- FeSb3(AsO4)6 (#18): ML-r2SCAN+U and HSE06 maximum thickness-shear electromechanical coupling coefficient k² 0.0 %
- RbSrBSe3 (Pnma), (100) surface: ML-r2SCAN estimated E_g(surface) 2.32 eV
- Sr4La2Fe9B15 (P-62m): ML-r2SCAN R at λ = 450 nm 44.2 %
- potassium lithium cerium selenide (KLiCe2Se4) (#38), (100) surface plane: ML-r2SCAN+rVV10 estimated E_g(surface) 0.55 eV